Surrogate-model predictions

- zinc-blende SiGe [F-43m], B substituting for Si immediately neighbouring Sc at a site normally held by Ge, an ordered alloy: ML-predicted HSE06 (remark: shallow levels aren't counted) -1/-2 transition level relative to the CBM (downward) 0.75 eV